Calculated results with some random noise added

1. Hf0.5Zr0.5O2 in hafnia's polar orthorhombic form, with Hf and Zr in alternate (001) planes, C on the O sublattice and H at an interstitial site side by side: approximate HSE06 (remark: the host may rearrange around C_O–H_i(+7); C_O–H_i(+7) may not be converged) ε(+7/+5) referenced to the valence band edge 2.43 eV